Predictions of a model fitted to DFT (not simulated directly)

crystal  space group  system  functional  result
CoMnP4O8  F-43m  -  ML-r2SCAN  hole mass 5 m_e
tetragonal Li2Sb  No. 129  -  ML-PBEsol with spin–orbit coupling  intrinsic resistivity at 300 K 23 micro-ohm cm
Rb3MnCl5  I4/mcm  -  ML-r2SCAN+U+rVV10  hole mass 8 m_e
Pt (platinum)  -  dilute-limit Sb incorporation  ML-r2SCAN  impurity solution energy relative to its pure element -0.6 eV